Estimates for ideal, clean interfaces

Compound, Functional, Remark, Work of separation [J/m²]
Cd(0001) on a cubic perovskite-structured KTaO3(110) substrate, ML-estimated r2SCAN+rVV10, this method failed a lab check: a work of adhesion's change between two substrates, 0.54
C2/m CoGe(001) on Pa-3 PdAs2(100), ML-estimated r2SCAN+rVV10, -, 2.54
Fe(110) on an andalusite-structured Al2SiO5(101) substrate, ML-estimated r2SCAN+rVV10, this method failed a lab check: a work of adhesion's change between two substrates, 1.22
PdCu3(111) on a Ta(111) substrate, ML-estimated r2SCAN+rVV10, -, 4.15
Pd7Se2(100) on a Cu2GeTe3(121) substrate, ML-estimated r2SCAN+rVV10, -, 1.74
MnPt(001) on a hexagonal NbN(10-10) substrate, ML-estimated r2SCAN+rVV10, -, 3.63
CrO2(101) on a Ta(100) substrate, ML-estimated r2SCAN+rVV10, -, 4.7
K2SiF6(111) on a hexagonal MoTe2(0001) substrate, ML-estimated r2SCAN+rVV10, -, 0.19
Fd-3m YPt2(110) on P2/c YTaO4(001), ML-estimated r2SCAN+rVV10, this method failed a lab check: work of separation, 1.49
KMgF3(110) on an AgCoO2(10-10) substrate, ML-estimated r2SCAN+rVV10, -, 0.62
rhombohedral Ga2O3(01-12) on a MgTi2O5(110) substrate, ML-estimated r2SCAN+rVV10, -, 1.28
Fe(110) on a WSi2(110) substrate, ML-estimated r2SCAN+rVV10, -, 4.74
Cmcm LaRh(001) on P31c Si3N4(10-10), ML-estimated r2SCAN+rVV10, this method failed a lab check: work of separation, 2.82
Ce(111) on an andalusite-structured Al2SiO5(001) substrate, ML-estimated r2SCAN+rVV10, this method failed a lab check: a work of adhesion's change between two substrates, 1.99
P4/mmm FePt(001) on I-4 Cu2ZnGeTe4(001), ML-estimated r2SCAN+rVV10, this method failed a lab check: work of separation, 2.85